Rough figures, taken from calculations and perturbed at random

## wurtzite GaN (P63mc, hexagonal), carbon atom occupying a gallium lattice site next to an aluminum atom occupying a gallium lattice site
approximate HSE results
remark: at or just beyond a band edge in HSE06
(0/+) level relative to the valence band maximum: 2.79 eV

## 4H-SiC (P63mc), O on C's site next to a vacancy of C
approximate HSE results
(2+/4+) level relative to the valence band maximum: 0.76 eV

## 2H-WSe2, nitrogen atom occupying a selenium lattice site
approximate HSE results
remark: at or just beyond a band edge in HSE06
(0/+) level relative to the valence band maximum: 0.31 eV

## sinoite (Si2N2O), oxygen vacancy next to a fluorine atom occupying an oxygen lattice site
approximate HSE results
(+/3+) level relative to the valence band maximum: 0.78 eV

## o-HfO2 (Pca21, orthorhombic), hydrogen interstitial next to a nitrogen atom occupying an oxygen lattice site
approximate HSE results
remark: the host may rearrange around N_O–H_i(+6); N_O–H_i(+6) may not be converged
(4+/6+) level relative to the valence band maximum: 0.48 eV

## hexagonal La2O3 (P-3m1, trigonal), carbon atom occupying an oxygen lattice site
approximate HSE results
(−/0) level relative to the valence band maximum: 2.79 eV

## cubic InP (F-43m, cubic), cadmium atom occupying an indium lattice site next to a beryllium atom occupying an indium lattice site
approximate HSE results
remark: the host may rearrange around Be_In–Cd_In(0)
(2−/0) level relative to the valence band maximum: -0.05 eV

## rhombohedral LaAlO3 (R-3c, rhombohedral), nitrogen atom occupying an oxygen lattice site
approximate HSE results
(0/3+) level relative to the valence band maximum: 1.71 eV

## molybdenite (MoS2) (P63/mmc, hexagonal), nitrogen atom occupying a sulfur lattice site next to a carbon atom occupying a sulfur lattice site
approximate HSE results
remark: C_S–N_S(-3) has its parts in two layers; at or just beyond a band edge in HSE06
(3−/−) level relative to the valence band maximum: 1.96 eV

## β-Ga2O3 (C2/m), N on O's site next to Ti on Ga's site
approximate HSE results
(0/+) level relative to the valence band maximum: 1.71 eV

## c-Si, carbon interstitial next to a substitutional zinc dopant
approximate HSE results
remark: Zn_Si–C_i(+1) can rearrange into a lower defect; Zn_Si–C_i(+1) has rearranged away from the named sites; the host may rearrange around Zn_Si–C_i(+1); Zn_Si–C_i(0) can rearrange into a lower defect; Zn_Si–C_i(0) has rearranged away from the named sites; the host may rearrange around Zn_Si–C_i(0); Zn_Si–C_i can rearrange into a lower defect
(0/+) level relative to the valence band maximum: 0.51 eV

## monoclinic ZrO2 (P21/c), Nb on Zr's site next to interstitial F
approximate HSE results
remark: Nb_Zr–F_i can rearrange into a lower defect
(0/+) level relative to the valence band maximum: 1.07 eV